Learned estimates of DFT results for known or invented materials (not first-principles results).

1. amorphous GeO2–Sc2O3 (98 mol% GeO2, 2 mol% Sc2O3): ML-HSE06 (remark: a learned potential made the glass) estimated bandgap with tail states 4.81 eV
2. Bi2AuSr4Sb2 [C2/m]: ML-r2SCAN+rVV10 rigidity modulus 18.2 GPa
3. P-3m1 CaMg2Bi2(0001) on Cmcm InPO4(010): ML-r2SCAN+rVV10 (remark: this method failed a lab check) work of separation (WoS) 1.36 J/m2
4. Rb3GeCe2S6 [R3]: ML-r2SCAN+rVV10 estimated energy band gap 0.15 eV